Compound & Symmetry & Case & Method & Remark & Result \\
\hline
Li4P2S6 & P-3m1 & F on S's site, in the growth that favours it most & ML-r²SCAN with HSE06 band edges & further charges may be stable & formation energy with Fermi level in mid gap 1.38 eV \\
TaAlCdS$_4$ & I-4, tetragonal & (110) face & an ML model of the study of adsorption in HSE06 (starting from r²SCAN's structures) & - & adsorption energy of CO by HSE06 -0.88 eV \\